Estimates, from a fitted model

# ML-estimated highest optical phonon frequency [cm⁻¹]; ML-estimated average atomic volume [Å³]; ML-estimated elastic modulus E [GPa]; ML-estimated formation enthalpy [eV per atom]; ML-estimated hardness [GPa]
Pr6Ir7O23: 647, 12.5, 197, -2.16, 11
NdSn2Ru2: 245, 21, 125, -0.50, 4.1
NaVCO: 1035, 11.4, 160, -1.26, 7.2
Sr$_{3}$AlF$_{9}$(H$_{2}$O): 1606, 12.6, 70, -3.52, 2.4
Ca3P4Ga2: 369, 22, 89, -1.01, 5.5
Cu$_{2}$PdBr$_{6}$: 274, 26, 19.6, -0.47, 1.0
RbAg$_{2}$Cl$_{3}$: 201, 27, 17.6, -1.17, 0.26
C$_{2}$Pt: 1287, 11.3, 244, 0.34, 17
Cs$_{4}$MgP$_{2}$: 398, 42, 15.8, -0.53, 1.1
Fe0.2Mg0.8Sb2O4: 737, 15.3, 63, -1.85, 3.5
NdSb$_{0.3}$Te$_{1.7}$: 160, 30, 75, -1.40, 2.0
Sc$_{2}$CuAl: 305, 18.5, 120, -0.44, 3.6
Li$_{0.04}$Zn$_{0.96}$O: 586, 12.0, 113, -1.82, 4.6
NiSe$_{0.08}$S$_{1.92}$: 464, 15.6, 137, -0.42, 6.9
Ti(WO4)2: 1040, 16.6, 90, -2.46, 5.2
Mn$_{0.06}$Fe$_{2.94}$C: 664, 9.8, 194, 0.05, 10
La$_{4}$Ce$_{2}$CdPd$_{4}$O$_{14}$: 643, 14.2, 149, -2.64, 7.3
CuTi2O5: 824, 10.7, 180, -2.68, 8
NbAg$_{3}$S$_{4}$: 415, 25, 30.5, -0.52, 1.4
AlVS$_{4}$: 527, 22, 36.2, -0.97, 2.6
Sb$_{0.45}$Bi$_{0.55}$SeI: 205, 32, 27.9, -0.32, 0.73
Ba$_{2}$SiGaN: 624, 26, 65, -0.66, 3.6
F$_{6}$NiTi: 665, 12.7, 67, -3.06, 3.6
YInO$_{2}$: 520, 16.4, 104, -2.69, 4.7
Mg$_{2}$As$_{0.97}$Nb$_{1.03}$O$_{7}$: 1023, 12.5, 137, -2.57, 6.9
LiCNS: 2142, 17.7, 18.6, -0.39, 1.4
gadolinium diboride (GdB$_{2}$): 640, 12.4, 288, -0.66, 12
MgFeO$_{2}$: 534, 9.9, 199, -2.29, 6.2
AlSTi: 408, 16.2, 164, -1.09, 4.2
V$_{3}$O$_{7}$F (Pnma): 1053, 12.3, 101, -2.42, 5.8
Sb$_{5}$S$_{7}$: 331, 24, 37.9, -0.29, 0.8
SmCrIrO$_{6}$ (P$\bar{3}$1c): 795, 12.6, 137, -2.10, 9